Estimated by a model fitted to DFT

Within ML-predicted r2SCAN+rVV10, P4/mmm FeNi(100) on C2/m CoGe(110) is found to have an ideal work of separation (W$_{sep}$) of 3.8 J m⁻².
a rock-salt SrPo (100)/cubic BaO (100) stack was studied in ML-predicted r2SCAN+rVV10, where its ideal work of separation (W$_{sep}$) equals 0.5 J m⁻².